Machine-learning estimates, not calculations

- CoPt(101) on top of LaSeF(0001): ML-r2SCAN+rVV10 (remark: this method failed a lab check: work of separation) work of separation 1.05 J m-2